1. tetragonal Sr<sub>2</sub>Ag<sub>5</sub>Ge<sub>6</sub>Pt<sub>4</sub> [I4mm]: ML-PBEsol + spin-orbit coupling room-temperature resistivity 30 μΩ-cm